ML-r2SCAN+rVV10 predicts that Zn3BiO3Br3 (space group I-42m) has a specific heat capacity at constant volume cV (T = 298 K) of 0.316 J/(g K).
ML-r2SCAN+U predicts that the barium scandium manganese oxide Ba2Sc2Mn4O11 (space group Cmmm) has a specific heat capacity at constant volume cV (T = 298 K) of 0.496 J/(g K).
ML-DFT (r2SCAN) gives DyNi10PPdPt2 (space group P31m) a specific heat capacity at constant volume cV (T = 298 K) of 0.271 J/(g K).
ML-r2SCAN+U predicts that Na3FeTe2O9 (space group C2/m) has a specific heat capacity at constant volume cV (T = 298 K) of 0.553 J/(g K).
ML-r2SCAN+rVV10 gives Ni2NbS6 (space group P-1) a specific heat capacity at constant volume cV (T = 298 K) of 0.489 J/(g K).
ML-r2SCAN+U predicts that the calcium gallium selenide CaGa4Se6 (space group Cmcm) has a specific heat capacity at constant volume cV (T = 298 K) of 0.330 J/(g K).
ML-r2SCAN+rVV10 gives the copper indium telluride Cu5InTe4 (space group Cm) a specific heat capacity at constant volume cV (T = 298 K) of 0.253 J/(g K).
ML-r2SCAN+rVV10 predicts that Ga7AlSb8 (space group F-43m) has a specific heat capacity at constant volume cV (T = 298 K) of 0.252 J/(g K).